amorphous Ta0.8Ti0.2O2.4 on GaN | ML-r2SCAN with hybrid band edges (remark: a learned potential made the glass; this method failed a lab check) | conduction band discontinuity (Ta0.8Ti0.2O2.4 relative to GaN): 1.10 eV
germanium channel with an a-B0.6Si0.4O1.03N0.44 dielectric | ML-r2SCAN with hybrid band edges, after melting in r2SCAN (remark: this method failed a lab check) | conduction band discontinuity (B0.6Si0.4O1.03N0.44 relative to Ge): 4.33 eV
gallium nitride channel with an a-Lu0.7Sm0.3O1.5 dielectric | ML-r2SCAN with hybrid band edges (remark: a learned potential made the glass; this method failed a lab check; 4f levels left out) | conduction band discontinuity (Lu0.7Sm0.3O1.5 relative to GaN): 1.29 eV
single-layer molybdenum disulfide channel with an a-Hf0.7Si0.3O1.71N0.19 dielectric | ML-r2SCAN with hybrid band edges (remark: a learned potential made the glass; this method failed a lab check) | conduction band discontinuity (Hf0.7Si0.3O1.71N0.19 relative to MoS2): 2.25 eV
amorphous Lu2Zr2O7 on GaN | ML-r2SCAN with hybrid band edges (remark: a learned potential made the glass; this method failed a lab check) | conduction band discontinuity (Lu2Zr2O7 relative to GaN): 1.51 eV
germanium channel with an a-Ti0.8Si0.2O1.71N0.19 dielectric | ML-r2SCAN with hybrid band edges (remark: a learned potential made the glass; this method failed a lab check) | conduction band discontinuity (Ti0.8Si0.2O1.71N0.19 relative to Ge): 1.28 eV
single-layer molybdenum disulfide channel with an a-Al0.9Y0.1O0.91N0.39 dielectric | ML-r2SCAN with hybrid band edges (remark: a learned potential made the glass; this method failed a lab check) | conduction band discontinuity (Al0.9Y0.1O0.91N0.39 relative to MoS2): 2.14 eV
gallium nitride channel with an a-Th2Ta2O9 dielectric | ML-r2SCAN with hybrid band edges (remark: a learned potential made the glass; this method failed a lab check) | conduction band discontinuity (Th2Ta2O9 relative to GaN): 1.66 eV
single-layer tungsten diselenide channel with an a-Sn2Ta2O9 dielectric | ML-r2SCAN with hybrid band edges (remark: a learned potential made the glass; this method failed a lab check) | conduction band discontinuity (Sn2Ta2O9 relative to WSe2): -0.45 eV
single-layer molybdenum disulfide channel with an a-Nb0.9Hf0.1O2.45 dielectric | ML-r2SCAN with hybrid band edges (remark: a learned potential made the glass; this method failed a lab check) | conduction band discontinuity (Nb0.9Hf0.1O2.45 relative to MoS2): 0.45 eV
gallium nitride channel with an a-Al0.9Si0.1O2 dielectric | ML-r2SCAN with hybrid band edges (remark: a learned potential made the glass; this method failed a lab check) | conduction band discontinuity (Al0.9Si0.1O2 relative to GaN): 3.03 eV
gallium nitride channel with an a-Lu0.9Ca0.1O1.45 dielectric | ML-r2SCAN with hybrid band edges (remark: a learned potential made the glass; this method failed a lab check) | conduction band discontinuity (Lu0.9Ca0.1O1.45 relative to GaN): 1.33 eV